Approximate values from a learned model for possibly hypothetical materials (not simulated directly):

| Crystal | Symmetry | Case | Method | Ionization potential [eV] |
|---|---|---|---|---|
| actinium bromide | P6$_{3}$/m | (30$\bar{3}$1) surface plane | ML-r2SCAN+rVV10 | 7.29 |